Surrogate-model predictions

| Compound | Space group | Case | Method | Result |
|---|---|---|---|---|
| bixbyite In2O3 | Ia-3 | Ca on In's site next to interstitial Fe | surrogate HSE06 | pairing energy (isolated defects minus complex) for Ca_In[-1] + Fe_i[+3] -> (Ca_In–Fe_i)[+2] 1.71 eV |
| 4H-SiC | - | Te substitutional on C adjacent to a Cu interstitial defect | estimated HSE06 | pairing energy (isolated defects minus complex) for neutral defects 0.84 eV |
| B1 MgO | - | Y substitutional on Mg adjacent to a native Mg interstitial | surrogate HSE06 | pairing energy (isolated defects minus complex) for EF at the VBM -1 eV |
| corundum (Al2O3) | - | C interstitial defect adjacent to a Na interstitial defect | ML-HSE06 | pairing energy (isolated defects minus complex) for neutral defects 3.93 eV |
| α-quartz SiO2 | - | C substitutional on O adjacent to a Si vacancy | ML-HSE06 | pairing energy (isolated defects minus complex) for C_O[0] + V_Si[0] -> (C_O–V_Si)[0] 6.77 eV |
| diamond cubic Si | - | substitutional H impurity adjacent to a Na interstitial defect | ML-estimated HSE06 | pairing energy (isolated defects minus complex) for neutral defects 1.64 eV |
| rutile TiO2 | P42/mnm | interstitial Cl next to interstitial F | ML-HSE06 | pairing energy (isolated defects minus complex) for Fermi level at the host's own trapped hole's level 0.36 eV |
| wurtzite ZnO | P63mc | Mn on Zn's site next to P on O's site | estimated HSE06 | pairing energy (isolated defects minus complex) for EF at midgap 0.99 eV |
| B1 N1 | F-43m | Ti substitutional on B adjacent to a B vacancy | ML-predicted HSE06 | pairing energy (isolated defects minus complex) for Ti_B[+1] + V_B[-3] -> (Ti_B–V_B)[-2] 3.65 eV |
| beta-Ga2O3 | C2/m | Sn substitutional on Ga adjacent to a Ta substitutional on Ga | ML-predicted HSE06 | pairing energy (isolated defects minus complex) for EF at midgap -0.68 eV |
| zinc-blende CdTe | F-43m | O substitutional on Te adjacent to a F interstitial defect | ML-estimated HSE06 | pairing energy (isolated defects minus complex) for O_Te[0] + F_i[-1] -> (O_Te–F_i)[-1] 0.36 eV |
| monoclinic ZrO2 | P21/c | In on Zr's site next to Sb on Zr's site | estimated HSE06 | pairing energy (isolated defects minus complex) for In_Zr[-1] + Sb_Zr[+1] -> (In_Zr–Sb_Zr)[0] 0.32 eV |
| hexagonal GaN | - | P substitutional on Ga adjacent to a N vacancy | ML-estimated HSE06 | pairing energy (isolated defects minus complex) for P_Ga[+1] + V_N[+1] -> (P_Ga–V_N)[+2] 0.55 eV |
| indium gallium zinc oxide (InGaZnO4) | P2/m | Na substitutional on Ga adjacent to a Re substitutional on In, an ordered alloy | ML-estimated HSE06 | pairing energy (isolated defects minus complex) for Na_Ga[-2] + Re_In[+3] -> (Na_Ga–Re_In)[+1] 1.99 eV |
| hexagonal La2O3 | - | C substitutional on O adjacent to a La vacancy | ML-HSE06 | pairing energy (isolated defects minus complex) for C_O[+4] + V_La[-3] -> (C_O–V_La)[+1] 3.88 eV |
| m-HfO2 | - | Ca substitutional on Hf adjacent to a Mn substitutional on Hf | ML-predicted HSE06 | pairing energy (isolated defects minus complex) for Fermi level at the host's own trapped hole's level 0.5 eV |
| cubic GaAs | - | C substitutional on Ga adjacent to a Zr substitutional on Ga | ML-estimated HSE06 | pairing energy (isolated defects minus complex) for neutral defects 0.76 eV |
| C | Fd-3m | Sc on C's site next to interstitial Fe | ML-estimated HSE06 | pairing energy (isolated defects minus complex) for Sc_C[0] + Fe_i[+1] -> (Sc_C–Fe_i)[+1] 2.99 eV |
| rutile SnO2 | - | P substitutional on Sn adjacent to a Cu interstitial defect | ML-estimated HSE06 | pairing energy (isolated defects minus complex) for P_Sn[+1] + Cu_i[+1] + 2 e⁻ -> (P_Sn–Cu_i)[0] 0.41 eV |
| wurtzite AlN | P63mc | Li on Al's site next to interstitial K | surrogate HSE06 | pairing energy (isolated defects minus complex) for Li_Al[-1] + K_i[+1] -> (Li_Al–K_i)[0] 1.4 eV |
| zinc-blende SiGe | F-43m | N substitutional on Ge adjacent to a Pt substitutional on Ge, an ordered alloy | estimated HSE06 | pairing energy (isolated defects minus complex) for EF at the CBM 0.38 eV |
| ZB InP | - | Cl interstitial defect adjacent to a native In interstitial | ML-predicted HSE06 | pairing energy (isolated defects minus complex) for neutral defects 1.38 eV |
| β-Si3N4 | - | C substitutional on Si adjacent to a Zr substitutional on Si | ML-HSE06 | pairing energy (isolated defects minus complex) for C_Si[-2] + Zr_Si[0] -> (C_Si–Zr_Si)[-2] 1.83 eV |
| zircon-type HfSiO4 | - | Ga substitutional on Si adjacent to a Si vacancy | ML-predicted HSE06 | pairing energy (isolated defects minus complex) for neutral defects 0.74 eV |